Estimates for ideal, clean interfaces

According to surrogate r2SCAN+rVV10, the osmium diboride (210)–magnesium (0001) interface (remark: this method has passed no lab check, and failed one on pairs that react) has a work of interfacial separation per unit area of 2.43 J m⁻².
At the surrogate r2SCAN+rVV10 level, the hexagonal tantalum diboride (0001)/cubic ScPt3 (111) interface shows an interface separation energy of 5 J m⁻².
According to surrogate r2SCAN+rVV10, the rhombohedral trinickel diselenide (01-12)/tetragonal copper indium diselenide (101) interface (remark: this method failed a lab check: work of separation) has an interface separation energy of 0.46 J m⁻².
At the surrogate r2SCAN+rVV10 level, the hexagonal cobalt (0001)/bcc lithium (111) interface shows an interface separation energy of 2.09 J m⁻².
At the surrogate r2SCAN+rVV10 level, the cubic yttrium dihydride (110)/hexagonal cobalt (10-11) interface shows an interface separation energy of 2.21 J m⁻².
At the surrogate r2SCAN+rVV10 level, P4/nmm SrHCl(001) on P42/nmc ZrO2(001) shows an interface separation energy of 0.26 J m⁻².
According to surrogate r2SCAN+rVV10, the hexagonal thulium (0001)/tetragonal copper aluminum disulfide (101) interface (remark: this method failed a lab check: work of separation) has an interface separation energy of 2.48 J m⁻².
According to surrogate r2SCAN+rVV10, Cmcm ZrSi2(001) on R3m GeTe(11-20) (remark: this method failed a lab check: work of separation) has an interface separation energy of 1.2 J m⁻².
At the surrogate r2SCAN+rVV10 level, the cubic ruthenium aluminide (100)/hexagonal YCuO2 (11-20) interface (remark: this method failed a lab check: work of separation) shows an interface separation energy of 2.16 J m⁻².
At the surrogate r2SCAN+rVV10 level, the Zr-terminated zirconium tin carbide (0001)–titanium nitride (001) interface (remark: this method has passed no lab check, and failed one on pairs that react) shows a work of interfacial separation per unit area of 3.08 J m⁻².
At the surrogate r2SCAN+rVV10 level, the cubic nickel monoaluminide (110)/orthorhombic BaB2Se6 (001) interface (remark: this method failed a lab check: work of separation) shows an interface separation energy of 0.65 J m⁻².
At the surrogate r2SCAN+rVV10 level, Fm-3m Au(111) on Pm-3m ScRh3(100) shows an interface separation energy of 3.2 J m⁻².